Estimated by a model fitted to DFT

At the ML-predicted r2SCAN+rVV10 level, the orthorhombic Pd3S(001)/tetragonal Y2BiO2(101) interface shows an interfacial work of separation of 1.84 J/m².

According to ML-predicted r2SCAN+rVV10, the trigonal Ti2O(10-10)/cubic Sc3InN(110) interface has an interfacial work of separation of 2.82 J/m².

According to ML-predicted r2SCAN+rVV10, Fm-3m Rb2SnCl6(100) on Fm-3m LuN(100) has an interfacial work of separation of 0.24 J/m².

According to ML-predicted r2SCAN+rVV10, the orthorhombic TlI(111)/hexagonal InGaO3(10-12) interface has an interfacial work of separation of 0.56 J/m².

At the ML-predicted r2SCAN+rVV10 level, the orthorhombic Ni2Ge(001)/tetragonal CaGeN2(110) interface (remark: this method failed a lab check: work of separation) shows an interfacial work of separation of 2.4 J/m².

According to ML-predicted r2SCAN+rVV10, Al3Sc(111) on CaO(110) (rock salt structure) (remark: this method failed a lab check: a work of adhesion's change between two substrates) has an interfacial work of separation of 1.88 J/m².

At the ML-predicted r2SCAN+rVV10 level, the hexagonal Pt2B(0001)/monoclinic TaAs2(10-1) interface shows an interfacial work of separation of 2.29 J/m².

According to ML-predicted r2SCAN+rVV10, the rhombohedral PtCoO2(11-20)/cubic Ra(110) interface has an interfacial work of separation of 2.53 J/m².

At the ML-predicted r2SCAN+rVV10 level, P4/mmm BaNb4O6(001) on Pm-3m Ti3AlC(100) shows an interfacial work of separation of 3.53 J/m².

At the ML-predicted r2SCAN+rVV10 level, the hexagonal Ti2AlN(0001)/orthorhombic OsP2(010) interface (remark: this method failed a lab check: work of separation) shows an interfacial work of separation of 5.64 J/m².

According to ML-predicted r2SCAN+rVV10, the cubic LiZn(110)/tetragonal In(001) interface has an interfacial work of separation of 1.52 J/m².

At the ML-predicted r2SCAN+rVV10 level, the orthorhombic Pd3S(111)/cubic TbHg(110) interface shows an interfacial work of separation of 3.12 J/m².

At the ML-predicted r2SCAN+rVV10 level, I4/mmm WSi2(110) on Pm-3m FeCo(110) shows an interfacial work of separation of 4.48 J/m².

According to ML-predicted r2SCAN+rVV10, the cubic NbO(100)/tetragonal BaNb4O6(100) interface has an interfacial work of separation of 4.86 J/m².

According to ML-predicted r2SCAN+rVV10, the orthorhombic NiSi(001)/trigonal Mg3Nb6O11(11-20) interface (remark: this method failed a lab check: work of separation) has an interfacial work of separation of 1.72 J/m².

At the ML-predicted r2SCAN+rVV10 level, Sr(111) on top of Mo2C(110) (remark: this method has passed no lab check, and failed one on pairs that react) shows an interfacial work of separation of 2.26 J/m².

At the ML-predicted r2SCAN+rVV10 level, the cubic Na(110)/orthorhombic MoP2(010) interface shows an interfacial work of separation of 1.4 J/m².

According to ML-predicted r2SCAN+rVV10, the hexagonal Ti(0001)/trigonal CaSb2O6(10-12) interface (remark: this method failed a lab check: work of separation) has an interfacial work of separation of 5.55 J/m².

According to ML-predicted r2SCAN+rVV10, the hexagonal Cd(10-10)/cubic Au(111) interface has an interfacial work of separation of 1.93 J/m².

At the ML-predicted r2SCAN+rVV10 level, Fm-3m Ca(110) on C2 BaTi2O5(10-1) (remark: this method failed a lab check: work of separation) shows an interfacial work of separation of 2.34 J/m².

At the ML-predicted r2SCAN+rVV10 level, the hexagonal Y5Ge3(10-10)/orthorhombic YF3(010) interface (remark: this method failed a lab check: work of separation) shows an interfacial work of separation of 1.16 J/m².

According to ML-predicted r2SCAN+rVV10, the orthorhombic HfGe2(001)/cubic Cu3TaS4(100) interface (remark: this method failed a lab check: work of separation) has an interfacial work of separation of 1.19 J/m².

At the ML-predicted r2SCAN+rVV10 level, I4/mmm Pa(110) on P63/mmc Lu(0001) shows an interfacial work of separation of 3.04 J/m².

According to ML-predicted r2SCAN+rVV10, P-3m1 Zr5Te6(10-11) on Pna21 ZnCl2(010) (remark: this method failed a lab check: work of separation) has an interfacial work of separation of 0.66 J/m².